Estimates for ideal, clean interfaces

[ML-predicted r2SCAN+rVV10] cubic ScAs (100) on rhombohedral SnSb2Te4 (0001) (remark: this method failed a lab check: work of separation): work of interfacial separation = 0.5 J/m^2
[ML-predicted r2SCAN+rVV10] delafossite PtCoO2 (0001) on rhombohedral B (10-11) (remark: this method failed a lab check: work of separation): work of interfacial separation = 5.6 J/m^2
[ML-predicted r2SCAN+rVV10] Immm RbO(011) on Pnna SnWO4(010): work of interfacial separation = 0.4 J/m^2
[ML-predicted r2SCAN+rVV10] hexagonal Sc5Ge3 (0001) on tetragonal PdHg (101): work of interfacial separation = 2.6 J/m^2
[ML-predicted r2SCAN+rVV10] hexagonal WB2 (0001) on rhombohedral Bi (0001): work of interfacial separation = 1.6 J/m^2
[ML-predicted r2SCAN+rVV10] tetragonal AgLaOS (001) on cubic CdTe (100): work of interfacial separation = 1 J/m^2
[ML-predicted r2SCAN+rVV10] face-centered cubic Rh (100) on cubic Cu3TaS4 (110) (remark: this method failed a lab check: work of separation): work of interfacial separation = 2 J/m^2
[ML-predicted r2SCAN+rVV10] MAX-phase V2GaC (0001) on TaN (11-20) [P-6m2]: work of interfacial separation = 4.8 J/m^2
[ML-predicted r2SCAN+rVV10] I4/mmm Pa(110) on P4/mmm FePd(101): work of interfacial separation = 4 J/m^2
[ML-predicted r2SCAN+rVV10] Pt3Sn (111) on top of Ta2C (01−12) (remark: this method has passed no lab check, and failed one on pairs that react): work of separation (WoS) = 4 J/m^2
[ML-predicted r2SCAN+rVV10] cubic MgAg (111) on tetragonal Zr2Ni (101): work of interfacial separation = 2.6 J/m^2
[ML-predicted r2SCAN+rVV10] monoclinic BiVO4 (11-1) on tetragonal CaMoO4 (101): work of interfacial separation = 1.4 J/m^2
[ML-predicted r2SCAN+rVV10] face-centered cubic Au (100) on cubic InP (110) (remark: this method failed a lab check: work of separation): work of interfacial separation = 1.5 J/m^2
[ML-predicted r2SCAN+rVV10] I41/amd Sn(100) on P-4m2 InGaSb2(100) [zincblende (110)] (remark: this method failed a lab check: work of separation): work of interfacial separation = 0.8 J/m^2
[ML-predicted r2SCAN+rVV10] hexagonal AlN (0001)A on hexagonal ZnO (0001)B: work of interfacial separation = 4.6 J/m^2
[ML-predicted r2SCAN+rVV10] Pm-3m LiTl(110) on Fm-3m InTe(100): work of interfacial separation = 0.8 J/m^2
[ML-predicted r2SCAN+rVV10] C2/c SrAl4O7(001) on Pnma YF3(010): work of interfacial separation = 1.7 J/m^2
[ML-predicted r2SCAN+rVV10] tetragonal PdHg (101) on orthorhombic Sr3P4 (010) (remark: this method failed a lab check: work of separation): work of interfacial separation = 1.1 J/m^2
[ML-predicted r2SCAN+rVV10] orthorhombic Nb3B4 (001) on cubic ErAuSn (110) (remark: this method failed a lab check: work of separation): work of interfacial separation = 3.1 J/m^2
[ML-predicted r2SCAN+rVV10] P21/m TaS3(10-2) on I-4 Ni3P(110): work of interfacial separation = 0.9 J/m^2
[ML-predicted r2SCAN+rVV10] Immm CsS(101) on Pm-3m CsPbBr3(110): work of interfacial separation = 0.2 J/m^2
[ML-predicted r2SCAN+rVV10] Fdd2 Y3Ge5(001) on Pm-3m ZrRu(110): work of interfacial separation = 2.9 J/m^2
[ML-predicted r2SCAN+rVV10] bcc Cs (110) on tetragonal Pd4S (001): work of interfacial separation = 1.4 J/m^2
[ML-predicted r2SCAN+rVV10] Zn (0001) on top of C54-type TiSi2 (001) (remark: this method has passed no lab check, and failed one on pairs that react): work of separation (WoS) = 1.9 J/m^2
[ML-predicted r2SCAN+rVV10] cubic YZn (100) on hexagonal MgTe (10-10) (remark: this method failed a lab check: work of separation): work of interfacial separation = 1.1 J/m^2
[ML-predicted r2SCAN+rVV10] Mo (110) on top of Al-terminated LiAlO2 (101) (remark: this method failed a lab check: a work of adhesion's change between two substrates): work of separation (WoS) = 2.1 J/m^2
[ML-predicted r2SCAN+rVV10] tetragonal TiAlN2 (110) [rock salt (100)] on bct In (001): work of interfacial separation = 0.8 J/m^2
[ML-predicted r2SCAN+rVV10] P-3m1 Ta2C(01-11) on C2/c Cu6Sn5(100): work of interfacial separation = 2.6 J/m^2
[ML-predicted r2SCAN+rVV10] Pb (111) on top of MoN (0001) (remark: this method has passed no lab check, and failed one on pairs that react): work of separation (WoS) = 1.4 J/m^2
[ML-predicted r2SCAN+rVV10] CuZn (110) on top of LaAlO3 (10−10) (remark: this method failed a lab check: a work of adhesion's change between two substrates): work of separation (WoS) = 0.8 J/m^2
[ML-predicted r2SCAN+rVV10] P6/mmm BaAg5(11-21) on I-42m Cu2ZnGeS4(001) (remark: this method failed a lab check: work of separation): work of interfacial separation = 1.1 J/m^2
[ML-predicted r2SCAN+rVV10] P6/mmm AlB2(10-12) on Pm-3m AuZn(110): work of interfacial separation = 2 J/m^2